Neural-network predictions for materials that may not exist (not calculations).

With ML-r2SCAN, quasi-harmonic to first order, we obtain for Gd3MgO in Pm-3m a r²SCAN orientation-averaged coefficient of linear thermal expansion at 300 K of 12.2 10⁻⁶/K.

Calculations on NbMnGa2 in P4/mmm with ML-r²SCAN yield an estimated electronic band gap of 0.00 eV.

Calculations on a TmIn3(111)/AgAuF4(112) Schottky contact with ML-r2SCAN+rVV10 with HSE06 band edges (remark: this method failed a lab check; 4f levels left out) yield a φ_Bn of 0.80 eV.

Calculations on CaCd2Sb2(0001) deposited on MgO2H2(0001) with ML-r2SCAN+rVV10 with HSE06 band edges yield a VBO (CaCd2Sb2 − MgO2H2) of 3.42 eV.

Calculations on Cu(001) on BaWO4(001) (scheelite structure) with ML-r2SCAN+rVV10 (remark: this method failed a lab check) yield a work of separation of 0.63 J m⁻².

Calculations on cesium barium titanium oxide (Cs2BaTiO4) in Cmcm with ML-r²SCAN yield a r2SCAN-calculated ε_inf of 3.23.

Calculations on the (111) surface of Mo3Re2N in P4132 with ML-r²SCAN yield a surface energy per unit area of 2.78 J m⁻².

Calculations on a neutral Zr vacancy in ZrCoRh2 in P4/mmm (Zr-rich) with ML-r²SCAN yield a formation energy of 4.64 eV.

Calculations on intermetallic La2MgCr3Rh18 in P4/mmm with ML-r²SCAN yield a plasma frequency ω_p of 3.67 eV.

With ML-r2SCAN+rVV10, we obtain for Fd-3m LaPt2(110) on I4/mmm TiGa3(101), fit 2 (remark: this method failed a lab check) a work of separation of 3.20 J m⁻².

With ML-HSE06 + spin-orbit coupling, we obtain for the interface of GaAsSb (Sb content 50%) with In0.125Al0.8125Ga0.0625As0.4375Sb0.5625 on GaSb(001) (remark: this method failed a lab check) a CBO (In0.125Al0.8125Ga0.0625As0.4375Sb0.5625 − GaAs0.5Sb0.5) of 0.71 eV.

With ML-HSE06, we obtain for the N_S defect in AgZnPS4 in Pna21 (remark: further charges may be stable) a (+/0) defect level above the top of the valence band of 0.16 eV.

With ML-r2SCAN+rVV10, we obtain for Hf2SiTe2(0001) in R-3m a surface energy per unit area of 0.17 J m⁻².

With an ML model of a dielectric-dependent hybrid + spin-orbit coupling, we obtain for the interface of KNb0.5Sb0.5O3 with BaSnO3 on SrSnO3(001) (remark: this method failed a lab check) a VBO (KNb0.5Sb0.5O3 − BaSnO3) of 0.26 eV.

With ML-r2SCAN+rVV10, we obtain for a WC(10-10)/CaI2(0001) stack (remark: this method failed a lab check) a work of separation of 0.22 J m⁻².

With ML-r2SCAN+rVV10, we obtain for the Pb(001)–rutile-type TiO2(101) interface (remark: this method failed a lab check) a work of separation of 0.45 J m⁻².

With ML-r²SCAN, we obtain for Ga5C3N in P63/mmc (at 300 K) a lattice thermal conductivity without isotope scattering of 8.5 W m-1 K-1.

Calculations on melt-quenched amorphous tantalum titanium yttrium oxide (Ta0.5Ti0.27Y0.23O2.135) with ML-r2SCAN+rVV10 (remark: a learned potential made the glass) yield a per-atom formation energy of -3.30 eV atom⁻¹.

With ML-r2SCAN+rVV10, we obtain for barium calcium magnesium selenide (BaCaMgSe3) in Cmcm a ΔE_f of -2.03 eV atom⁻¹.

Calculations on Cu3HgTeI3 in R3m with ML-r2SCAN+rVV10 yield a hole mass of 0.74 m₀.

With ML-r²SCAN, we obtain for intermetallic Y8PtZn2In in P2/m a plasma frequency ω_p of 1.81 eV.

Calculations on the Ir–Co exchange defect in intermetallic Ir3Co in Pm-3m (charge: 0) with ML-r²SCAN yield a formation energy of a pair of neighbouring anti-site defects of 0.16 eV.

With ML-r²SCAN, we obtain for aluminum containing dissolved manganese at 400 kelvin a grain-boundary segregation free energy ΔG_seg of -0.10 eV.

Calculations on Al on P's site in Ca3Al2P4 in C2/c with ML-HSE06 (remark: further charges may be stable) yield a (+/0) defect level above the top of the valence band of 0.61 eV.

Calculations on the (71-1) surface plane of iron zirconium oxide (FeZr4O) in C2/c with ML-r²SCAN yield a workfunction of 3.44 eV.

Calculations on hafnium zirconium silver oxide (HfZrAg4O10) in P21 with ML-r2SCAN+U yield a ΔE_f of -1.47 eV atom⁻¹.

Calculations on cadmium zinc telluride (Cd4ZnTe5) in I-4 with ML-r2SCAN+rVV10, without spin-orbit coupling, over all directions yield an electron band mass of 0.105 m₀.

With ML-r2SCAN+D3, we obtain for melt-quenched amorphous Se-Si-Te (30 at.% Si and 24 at.% Te, balance Se) (remark: a learned potential made the glass) an estimated electronic band gap ignoring tail states of 1.87 eV.

With ML-HSE06, we obtain for CuSiF6(10-1) in P-1 (from the bulk band edges) an E_vac − E_VBM of 10.27 eV.

Calculations on melt-quenched amorphous HfPON (27 at.% Hf, 10 at.% P, 31.5 at.% O and 31.5 at.% N) with ML-r2SCAN with HSE06's shift (remark: a learned potential made the glass; this method failed a lab check) yield an estimated Tauc band gap of 3.55 eV.

Calculations on Ca3ZrTiSe7 in Pnma with ML-HSE06 yield an estimated electronic band gap of 1.21 eV.

Calculations on chromium thallium germanide (Cr2TlGe2) in I4/mmm with ML-r²SCAN yield a rigidity modulus of 25.3 GPa.